These calculated values have been blurred a little, so none is exact.

Turning to the B-for-Ga or B-for-In substitution at the heterointerface of In0.5Ga0.5As on (001)-oriented InP (1.43×10¹⁴ per cm²), the approximate DFT-r2SCAN relative energy (In site in bulk-like In0.5Ga0.5As vs. main interface site) amounts to 0.17 eV.
Entry for Bi in place of As or P at the interface of In0.5Al0.5As on InP(001) (1.43×10¹⁴ per cm²): approximate DFT-HSE06 relative energy (P site in bulk-like InP vs. main interface site) = about 0.00 eV.
Our approximate DFT-HSE06 estimate of the relative energy (As site in bulk-like GaAs vs. main interface site) for S_As at the Al0.25Ga0.75As/GaAs(001) interface (1.56×10¹⁴ per cm²) is about 0.1 eV.
Turning to Be in place of Ga or In at the interface of In0.25Ga0.75N on GaN(0001) (2.85×10¹⁴ per cm²), the approximate DFT-r2SCAN solute energy measured from the principal interface site (substitutional for Ga, third GaN atomic plane) amounts to 0.20 eV.
Approximate DFT-r2SCAN puts the relative energy when substituting for Si in the first Si atomic layer (main interface site = 0) for Bi in place of Ge or Si at the interface of Si0.5Ge0.5 on Si(001) (1.69×10¹⁴ per cm²) (remark: the alloy is an ordered stand-in) at 0.0 eV.
Checked the approximate DFT-HSE06 energy change on moving the impurity from the main interface site to the Al site in the second atomic layer of AlN for the Cd-for-Al or Cd-for-Ga substitution at the heterointerface of AlN on (0001)-oriented GaN (2.85×10¹⁴ per cm²) and got about -0.03 eV.
Approximate DFT-r2SCAN puts the relative energy E_rel at the germanium site in the 1st atomic plane of Si0.5Ge0.5 (main interface site taken as zero) for Se replacing Ge or Si at the interface between Si0.5Ge0.5 and the Si(110) substrate (1.19×10¹⁴ per cm²) (remark: the alloy is an ordered stand-in) at about 0.02 eV.
The approximate DFT-HSE06 prediction for the relative energy of an interstitial in bulk germanium (main interface site as zero) of Na_i at the Ge/Si(001) heterointerface (1.69×10¹⁴ per cm²) is about 0.08 eV.
Based on approximate DFT-r2SCAN, the ΔE (interstitial in In0.25Ga0.75N interior minus main interface site) for Cl as an interstitial at the interface of In0.25Ga0.75N on GaN(0001) (2.85×10¹⁴ per cm²) is estimated at about 0.3 eV.
Question: For As in place of Ge or Si at the interface of Si0.5Ge0.5 on Ge(001) (1.55×10¹⁴ per cm²) (remark: the alloy is an ordered stand-in), what is the energy for Ge-site substitution in the sixth atomic plane of Ge with respect to the main interfacial site in approximate DFT-r2SCAN? Answer: about 0.20 eV.
The energy change on moving the impurity from the main interface site to the Ge site in the second atomic layer of Si0.75Ge0.25 that approximate DFT-r2SCAN assigns to Te replacing Ge or Si at the interface between Si0.75Ge0.25 and the Si(001) substrate (1.69×10¹⁴ per cm²) (remark: the alloy is an ordered stand-in) is 0.0 eV.
At the approximate DFT-HSE06 level, the relative energy (Ga site in bulk-like GaAs vs. main interface site) for the Si-for-Al or Si-for-Ga substitution at the heterointerface of AlAs on (001)-oriented GaAs (1.56×10¹⁴ per cm²) is 0.04 eV.
In the approximate DFT-r2SCAN description of O_As at the In0.5Al0.5As/In0.5Ga0.5As(001) interface (1.44×10¹⁴ per cm²), the solute energy measured from the principal interface site (substitutional for As, third In0.5Ga0.5As atomic plane) is about 1.04 eV.
Estimated site energy w.r.t. the main interface site (substitutional, bulk-like Si) for B replacing Ge or Si at the interface between Si0.75Ge0.25 and the Si(110) substrate (1.19×10¹⁴ per cm²) (remark: the alloy is an ordered stand-in) (approximate DFT-HSE06): 0.13 eV.
System: Bi_Sb at the InAs/GaSb(001) interface (1.33×10¹⁴ per cm²); functional: approximate DFT-HSE06; solute energy measured from the principal interface site (substitutional for Sb, third GaSb atomic plane): about -0.01 eV.
